Surrogate-model predictions for known or invented materials.

Formula  Theory  Remark  Energy of formation [eV/atom]
amorphous In12Si46Te42  ML-r2SCAN+rVV10  a learned potential made the glass  0.0
amorphous La45S9Ta46 (mass density 2.066 g cm⁻³)  ML-r2SCAN+rVV10  a learned potential made the glass  0.0